Properties predicted by machine learning (not simulated directly)

Calculations on interstitial H in GaTaO4 [P2/c] with ML-DD-RSH-CAM (remark: further charges may be stable) yield a transition level ε(+/0) measured from the VBM of 5.62 eV.
With ML-DFT-HSE06, we obtain for H at an interstitial site in AgAlW₂O₈ [P2/c, monoclinic] (remark: further charges may be stable) a transition level ε(+/0) measured from the VBM of 2.70 eV.
With ML-r2SCAN with HSE06 band edges, we obtain for interstitial Sn in NaSnS₂ [I4̄2d, tetragonal] (remark: further charges may be stable) a transition level ε(+/0) measured from the VBM of 1.03 eV.
Calculations on Si on As's site in MgBeSn2As4 [I-4] with ML-DFT-HSE06 (remark: further charges may be stable) yield a transition level ε(+/0) measured from the VBM of 0.01 eV.
With ML-r2SCAN with HSE06 band edges, we obtain for interstitial As in BaCa₇As₂P₂O₂ [P2₁/m, monoclinic] (remark: further charges may be stable) a transition level ε(+/0) measured from the VBM of 0.60 eV.
Calculations on N incorporated on the O sublattice in Ba₄V₂O₉ [P3̄c1, trigonal] with ML-r2SCAN with HSE06 band edges (remark: further charges may be stable) yield a transition level ε(+/0) measured from the VBM of 1.44 eV.
Calculations on Si incorporated on the N sublattice in Ba₂VN₃ [Cmce, orthorhombic] with ML-DFT-HSE06 (remark: further charges may be stable) yield a transition level ε(+/0) measured from the VBM of 0.89 eV.
With ML-r2SCAN with HSE06 band edges, we obtain for a S-site vacancy in RaAg₂S₂ [I4₁/amd, tetragonal] (remark: further charges may be stable) a transition level ε(+/0) measured from the VBM of 0.79 eV.
Calculations on a F-site vacancy in CaF₂ [Fm3̄m, cubic] with ML-r2SCAN with HSE06 band edges (remark: further charges may be stable) yield a transition level ε(+/0) measured from the VBM of 7.67 eV.
With ML-DFT-HSE06, we obtain for Sn incorporated on the Ga sublattice in AgZn₃GaS₅ [P1, triclinic] (remark: further charges may be stable) a transition level ε(+/0) measured from the VBM of 2.13 eV.
With ML-DFT-HSE06, we obtain for interstitial Ba in BaS₃O₉ [P2₁, monoclinic] (remark: further charges may be stable) a transition level ε(+/0) measured from the VBM of 3.26 eV.
Calculations on Al incorporated on the Zn sublattice in CsLaZnSe₃ [P1̄, triclinic] with ML-DFT-HSE06 (remark: further charges may be stable) yield a transition level ε(+/0) measured from the VBM of 2.71 eV.
With ML-DFT-HSE06, we obtain for Li at an interstitial site in beta-TeO₃ (remark: further charges may be stable) a transition level ε(+/0) measured from the VBM of 2.95 eV.
With ML-r2SCAN+rVV10 with HSE06 band edges, we obtain for C incorporated on the Si sublattice in Cu₂ZnSiTe₄ [I4̄2m, tetragonal] (remark: further charges may be stable) a transition level ε(+/0) measured from the VBM of 0.01 eV.
Calculations on Si incorporated on the N sublattice in Sc₂(CN₂)₃ [R3̄c, rhombohedral] with ML-DFT-HSE06 (remark: further charges may be stable) yield a transition level ε(+/0) measured from the VBM of 2.70 eV.
Calculations on interstitial Ge in ZnGeAs₂ [I4̄2d, tetragonal] with ML-r2SCAN with HSE06 band edges (remark: further charges may be stable) yield a transition level ε(+/0) measured from the VBM of 0.76 eV.
With ML-DFT-HSE06, we obtain for an Al-site vacancy in SrAl₂ZrO₆ [C2/c, monoclinic] (remark: further charges may be stable) a transition level ε(+/0) measured from the VBM of 1.56 eV.
Calculations on interstitial Be in HgBeTe₂ [Pna2₁, orthorhombic] with ML-DFT-HSE06 (remark: further charges may be stable) yield a transition level ε(+/0) measured from the VBM of 1.19 eV.
With ML-DFT-HSE06, we obtain for interstitial O in BeHf(BO₃)₂ [R3̄c, rhombohedral] (remark: further charges may be stable) a transition level ε(+/0) measured from the VBM of 0.73 eV.
Calculations on interstitial Se in SrLa2Gd6Pb3Se16 [P2] with ML-DFT-HSE06 (remark: further charges may be stable) yield a transition level ε(+/0) measured from the VBM of 0.28 eV.
Calculations on Sc on Mn's site in MnS [P63mc] with ML-DFT-HSE06 (remark: further charges may be stable) yield a transition level ε(+/0) measured from the VBM of 2.80 eV.
Calculations on O incorporated on the As sublattice in MgSnAsP [I2₁2₁2₁, orthorhombic] with ML-DFT-HSE06 (remark: further charges may be stable) yield a transition level ε(+/0) measured from the VBM of 0.61 eV.
Calculations on As incorporated on the S sublattice in Zn₄(P₂S₆)₃ [C2/m, monoclinic] with ML-DFT-HSE06 (remark: further charges may be stable) yield a transition level ε(+/0) measured from the VBM of 0.72 eV.
With ML-r2SCAN with HSE06 band edges, we obtain for Ni incorporated on the Al sublattice in Al₂S₃ [I4₁/amd, tetragonal] (remark: further charges may be stable) a transition level ε(+/0) measured from the VBM of 0.41 eV.